Surrogate-model predictions

Tl(0001) on LaScO3(001) (orthorhombic perovskite structure)
functional: ML-r2SCAN+rVV10
remark: this method failed a lab check: a work of adhesion's change between two substrates
work of separation: 0.59 J/m²

cubic Li2Te(110)/monoclinic Bi2In4S9(001) interface
functional: ML-r2SCAN+rVV10
work of separation: 0.54 J/m²

hexagonal Ta2AlC(0001)/L12 Ni3Si(111) interface
functional: ML-r2SCAN+rVV10
work of separation: 5.38 J/m²

L12 PaIr3(111)/trigonal PtSe2(0001) interface
functional: ML-r2SCAN+rVV10
work of separation: 1.76 J/m²

cubic RuSi(100)/cubic CeO2(111) interface
functional: ML-r2SCAN+rVV10
work of separation: 1.77 J/m²

hexagonal close-packed Os(10-10)/rhombohedral Ba2NF(0001) interface
functional: ML-r2SCAN+rVV10
remark: this method failed a lab check: work of separation
work of separation: 1.27 J/m²

orthorhombic Cr3C2(001)/cubic LaMg2(111) interface
functional: ML-r2SCAN+rVV10
work of separation: 2.96 J/m²

Fd-3m SrPd2(100) on P63/mmc Co(0001)
functional: ML-r2SCAN+rVV10
work of separation: 2.49 J/m²

Mg(0001) on TaN-ended TaN(11−21) (ε-TaN structure)
functional: ML-r2SCAN+rVV10
remark: this method has passed no lab check, and failed one on pairs that react
work of separation: 2.35 J/m²

hexagonal Mo2GaC(0001)/orthorhombic PtSi(011) interface
functional: ML-r2SCAN+rVV10
work of separation: 3.94 J/m²

I4/mmm Sr4P2O(101) on Fd-3m C(111)
functional: ML-r2SCAN+rVV10
work of separation: 1.78 J/m²

cubic Pd3Sn(111)/hexagonal CuScO2(10-10) interface
functional: ML-r2SCAN+rVV10
remark: this method failed a lab check: work of separation
work of separation: 0.9 J/m²

cubic ThN(111)/trigonal ZrTe2(0001) interface
functional: ML-r2SCAN+rVV10
work of separation: 1.5 J/m²

orthorhombic Pt3Ge2(001)/cubic ZrIr3(100) interface
functional: ML-r2SCAN+rVV10
work of separation: 3.86 J/m²

P42/mnm MgF2(100) on I41/amd YPO4(100)
functional: ML-r2SCAN+rVV10
work of separation: 0.76 J/m²

I4/mcm Ta2Ni(211) on Fm-3m LiBr(100)
functional: ML-r2SCAN+rVV10
remark: this method failed a lab check: work of separation
work of separation: 0.74 J/m²